Predictions of a model fitted to DFT for real and hypothetical materials.

[ML-r2SCAN+rVV10] Si58C13O10H19 glass (at.%, density 2.209 g/cm³) (remark: a learned potential made the glass): energy of formation from the elements = -0.25 eV/atom
[ML-r2SCAN+rVV10] Ag16Ge20Te64 glass (at.%) (remark: a learned potential made the glass): energy of formation from the elements = 0.06 eV/atom
[ML-r2SCAN+rVV10] amorphous Zn79Ga13In8 oxide (remark: a learned potential made the glass): energy of formation from the elements = -1.63 eV/atom
[ML-r2SCAN+rVV10] amorphous Hf77N23 at 2.482 g/cm³ (remark: a learned potential made the glass): energy of formation from the elements = -0.65 eV/atom
[ML-r2SCAN+rVV10] Nb2O5–Al2O3–SnO2 glass (61.4 mol% Nb2O5, 14 mol% Al2O3, 24.6 mol% SnO2) (remark: a learned potential made the glass): energy of formation from the elements = -2.76 eV/atom
[ML-r2SCAN+rVV10] Si52N38O10 glass (at.%, density 2.184 g/cm³) (remark: a learned potential made the glass): energy of formation from the elements = -0.96 eV/atom
[ML-r2SCAN+rVV10] amorphous N66Al18Lu16 oxide (remark: a learned potential made the glass): energy of formation from the elements = -1.89 eV/atom
[ML-r2SCAN+rVV10] amorphous Si84Al16 oxynitride with 95% N (remark: a learned potential made the glass): energy of formation from the elements = -1.21 eV/atom
[ML-r2SCAN+rVV10] amorphous P89Si11 oxynitride with 8% N (remark: a learned potential made the glass): energy of formation from the elements = -2.23 eV/atom
[ML-r2SCAN+rVV10] amorphous Al77N17Ti6 oxide (remark: a learned potential made the glass): energy of formation from the elements = -2.98 eV/atom
[ML-r2SCAN+rVV10] BO0.72N0.52 glass (remark: a learned potential made the glass): energy of formation from the elements = -1.78 eV/atom
[ML-r2SCAN+rVV10] Al0.61La0.39O0.7N0.53 glass (remark: a learned potential made the glass): energy of formation from the elements = -2.53 eV/atom